Surrogate-model predictions

Crystal, Method, Remark, Work of separation [J/m²]
Th (100) on BaTiF6 (11-20), estimated r2SCAN+rVV10, this method failed a lab check: work of separation, 1.01
Ni3S2 (10-11) on BaSnO3 (100), estimated r2SCAN+rVV10, this method failed a lab check: work of separation, 1.37
NbB (111) on Si2N2O (010), estimated r2SCAN+rVV10, this method failed a lab check: work of separation, 2.71
P63/mcm Ti5Si3(10-10) on P6/mmm TiB2(10-12), estimated r2SCAN+rVV10, -, 4.31
Na (110) on BeSe (110), estimated r2SCAN+rVV10, this method failed a lab check: work of separation, 0.5
SiTe2 (0001) on Rb2CaH4 (001), estimated r2SCAN+rVV10, this method failed a lab check: work of separation, 0.24
P4/mmm TiAlN2(001) [rock salt (100)] on Pnma BaH2(001), estimated r2SCAN+rVV10, this method failed a lab check: work of separation, 0.99
Cmcm ZrGe2(010) on Ibam Ti6Ge5(010), estimated r2SCAN+rVV10, -, 2.8
TaSb2 (001) on RbErS2 (0001), estimated r2SCAN+rVV10, this method failed a lab check: work of separation, 0.37
NbGe2 (10-11) on YB4 (100), estimated r2SCAN+rVV10, -, 2.13
Pd2Ge (10-10) on HfTe2 (0001), estimated r2SCAN+rVV10, -, 0.97
TiW (111) [bcc (111)] on Mo (100), estimated r2SCAN+rVV10, -, 5.39
P42/nmc HgI2(001) on Fm-3m GeTe(100), estimated r2SCAN+rVV10, -, 0.31
monoclinic Ga2O3 (100) on FeAs2 (101), estimated r2SCAN+rVV10, -, 0.81
film of Ru (0001) on B-terminated AlB2 (0001), estimated r2SCAN+rVV10, "this method has passed no lab check, and failed one on pairs that react", 4.25
CoGe2 (110) on Pm (0001), estimated r2SCAN+rVV10, -, 3.37
Pnma ZrGe(010) on P6/mmm ThNi2(0001), estimated r2SCAN+rVV10, -, 3.83
Ta6S (001) on DyH2 (110), estimated r2SCAN+rVV10, -, 2.53
Ni5Ge3 (110) on FeP2 (010), estimated r2SCAN+rVV10, this method failed a lab check: work of separation, 2.41
RuO2 (101) on AgInS2 (101), estimated r2SCAN+rVV10, this method failed a lab check: work of separation, 0.9
Cmcm CaPtO3(010) on P63mc AlN(10-10), estimated r2SCAN+rVV10, -, 1.66
LaTe (100) on WP2 (010), estimated r2SCAN+rVV10, -, 1.83
AlB2-type YSi2 (10-10) on hexagonal BN (0001), estimated r2SCAN+rVV10, this method failed a lab check: work of separation, 0.36
LaCu2 (10-11) on ScPt3 (100), estimated r2SCAN+rVV10, -, 3.56